Machine-learning estimates (not calculations).

According to ML-r²SCAN+rVV10, HfSe2 monolayer on a NiSi2 (111) electrode has a unrelaxed work of separation of 0.6 J/m².